Surrogate-model predictions

Calculations on an Al_Hf substitution paired with a Re_Hf substitution in monoclinic HfO2 in P21/c with ML-HSE06 (remark: shallow levels aren't counted) yield a 0/-1 level, VBM-referenced of 3.97 eV.